According to ML-r2SCAN with HSE06 band edges, a Br dopant on an O site (Br$_{\mathrm{O}}$) in Mg$_5$Al$_6$O$_{14}$ (#51) (in the growth limit that most favours this defect) (remark: further charges may be stable) has an energy of defect formation with the Fermi level at the gap centre of 2.1 eV.
According to ML-r2SCAN+rVV10 with HSE06 band edges, a tetragonal ZrH$_2$(101) contact to orthorhombic Ag$_2$O$_3$(010) (remark: this method failed a lab check) has an n-type Schottky barrier height of 0.4 eV.